Neural-network predictions for possibly hypothetical materials:

We ran ML-r2SCAN on Sc<sub>3</sub>CoSi<sub>3</sub> (space group C2/m, no. 12) and found that its bulk modulus is 118 GPa.